Compound, Symmetry, Theory, Reflectance (450 nm) [%]
Ag₂Ba₃Si₂, "C2/m, no. 12", ML-r²SCAN, 40.6